| Formula | Symmetry | System | Method | Remark | Result |
|---|---|---|---|---|---|
| GaTa₂Zr | No. 139 | - | ML-r2SCAN+rVV10, from the Fermi surface | - | mean plasma frequency 4.62 eV |
| Tc₇CoCl₈F₂₄ | No. 15 | - | ML-HSE | - | predicted band gap 2.07 eV |
| Sb₂Te₃ monolayer in contact with ZrSiS | - | - | ML-r2SCAN+rVV10 | - | ideal work of separation (unrelaxed) 0.33 J m⁻² |
| YSn2 | Fddd | - | ML-r²SCAN | - | plasma frequency ω_p 4.60 eV |
| Sc₃SmBr₁₂ | No. 152 | - | ML-r2SCAN+rVV10 | - | modulus of elasticity in shear 7.1 GPa |
| PaOs2 | P63/mmc | - | ML-r²SCAN | - | modulus of elasticity in shear 36.8 GPa |
| WVRbO₆ | No. 9 | O monovacancy (v(O)) | ML-DD-RSH-CAM | further charges may be stable | (1+/0) donor level above the valence band 4.46 eV |
| AlLiKRbF₆ | No. 166 | - | ML-r²SCAN | - | effective mass of electrons 0.55 m_e |
| WV | No. 65 | (131) surface plane | an ML model of the study of adsorption in HSE06 (starting from r2SCAN's structures) | - | sulfur adsorption energy calculated with the HSE06 hybrid functional -3.40 eV |
| TiAl(101)–LiAlO₂(100) interface | - | - | ML-r2SCAN+rVV10 with HSE06 band edges | - | electron barrier height 2.07 eV |
| CrTb₂SbO₇ | No. 74 | - | ML-r²SCAN | - | electronic contribution to the dielectric constant 4.47 |
| C8H7ClO3 | P21 | (10-2) surface, from the bulk band edges | ML-r²SCAN | - | VBM depth below vacuum 5.88 eV |
| hexagonal NbAu₂(11-20)/cubic LiF(100) | - | - | ML-r2SCAN+rVV10 with HSE06 band edges | this method failed a lab check | electron barrier height 5.35 eV |
| Lu4Sc2Te3Se6 | Pm | - | ML-r2SCAN+rVV10 | - | formation energy per atom -1.84 eV atom⁻¹ |
| Ba₄Mg₄Ge₁₅PtO₄₀ | No. 122 | - | ML-r2SCANh | - | predicted band gap 3.81 eV |
| SrHI bilayer | - | - | ML-r2SCAN+rVV10 | this method failed a lab check | work of separation W_sep 0.251 J m⁻² |
| Au(111)–AlF₃(11−20) interface | - | - | ML-r2SCAN+rVV10 with HSE06 band edges | - | electron barrier height 2.08 eV |
| junction between InAlAs (In fraction 0.6875) and InAlAs (In fraction 0.5), (001) orientation, at the in-plane lattice constant of Si₀.₃₄₃₇₅Ge₀.₆₅₆₂₅ | - | - | ML-HSE06 + spin-orbit coupling | this method failed a lab check | ΔE_v (In₀.₆₈₇₅Al₀.₃₁₂₅As relative to In₀.₅Al₀.₅As) 0.19 eV |
| Ga₅CoZr₃ | No. 189 | (11-21) surface plane | ML-r²SCAN | - | work function φ 4.25 eV |
| Ta2Pd3Se8 | Pbam | Br on Se's site | ML-HSE | further charges may be stable | (1+/0) donor level above the valence band 0.92 eV |
| hexagonal Dy(0001) with an orthorhombic Cu₃Al(021) overlayer | - | - | ML-r2SCAN+rVV10 | this method failed a lab check | W_sep 3.09 J m⁻² |
| VBS₄ | No. 82 | - | ML-GGA-PBEsol | - | formation energy per atom -0.54 eV atom⁻¹ |
| BaB₄N₅H | No. 62 | neutral N monovacancy (V(N)), nitrogen chemical potential at its upper limit | ML-r²SCAN | - | formation energy E_f 4.88 eV |
| Cr₂VScGe₃ | No. 123 | - | ML-r²SCAN | - | modulus of elasticity in shear 70 GPa |
| La₃PS₂ | No. 164 | - | ML-r2SCAN+rVV10 | - | formation energy per atom -2.30 eV atom⁻¹ |
| BiHg₂I | No. 164 | - | ML-r2SCAN+rVV10 | - | formation energy per atom -0.10 eV atom⁻¹ |
| AlRbTe₂ | No. 140 | neutral Rb monovacancy (V(Rb)), rubidium chemical potential at its upper limit | ML-r2SCAN+rVV10 | - | formation energy E_f 3.52 eV |
| F-43m ScPtSb(110) on P63mc GaN(11-20), fit 3 | - | - | ML-r2SCAN+rVV10 with HSE06 band edges | - | ΔE_v (ScPtSb relative to GaN) 2.27 eV |
| Ir(111)–CaTiO₃(001) interface | - | - | ML-r2SCAN+rVV10 | this method failed a lab check | W_sep 1.14 J m⁻² |
| Ba3Sc2O5Br2 | I4/mmm | - | ML-HSE | - | predicted band gap 5.25 eV |
| junction between Sr₀.₅Pb₀.₅SnO₃ and Ba₀.₅Ca₀.₅SnO₃, (001) orientation, at the in-plane lattice constant of BiInO₃ | - | - | an ML model of a dielectric-dependent hybrid + spin-orbit coupling | this method failed a lab check | ΔE_v (Sr₀.₅Pb₀.₅SnO₃ relative to Ba₀.₅Ca₀.₅SnO₃) 1.04 eV |
| non-crystalline Se₀.₄₂Ge₀.₃₈Si₀.₂ | - | - | ML-r2SCAN+D3 | a learned potential made the glass | predicted energy gap excluding band tails 1.43 eV |